This document contains no calculations or measurements, only machine-learned estimates of what each named method would give. Some random noise has been added.

ML-r2SCAN puts the bulk-to-interface transfer energy (dopant energy at the best interface site minus that in the semiconductor) for the C interstitial at the interface between YB12 and Si(110) (remark: an idealized interface) at -2.0 eV.
The interface segregation energy (referenced to the dopant inside the semiconductor, negative if the best interface site attracts it) obtained with ML-r2SCAN for a single C atom replacing Ge at the LaCu2/Ge(110) interface (remark: an idealized interface) is -0.88 eV.
Density functional theory with ML-r2SCAN puts the segregation energy (energy change on moving the dopant from inside the semiconductor to its most stable interface site) for the Te-on-Si substitution at the Zr3Cu4Si2 (relaxed from COD 1539121)/Si(110) interface (remark: an idealized interface) at about -2.6 eV.
Result for Bi occupying one Si site at the plane of contact between amorphous Al2Ti2O7 and Si(001) (remark: an idealized interface; a learned potential made the glass), ML-r2SCAN level, bulk-to-interface transfer energy (dopant energy at the best interface site minus that in the semiconductor): -0.4 eV.
